Surrogate-model predictions

We ran ML-predicted r2SCAN+rVV10 on a film of rhombohedral Bi(0001) on tetragonal MnIr(112) and found that its work per unit area to separate the interface into two free surfaces is 1.96 J m⁻².

We ran ML-predicted r2SCAN+rVV10 on a film of face-centered cubic Pd(111) on monoclinic LaNbO4(110) (remark: this method failed a lab check: work of separation) and found that its work per unit area to separate the interface into two free surfaces is 1.04 J m⁻².